ML-r²SCAN predicts that Zn6Fe3Cu6Au10 (R3) has a unscreened plasma energy of free electrons of 4.53 eV.
ML-r²SCAN gives Al5CaGe2 (I4/mmm, #139) a unscreened plasma energy of free electrons of 6.20 eV.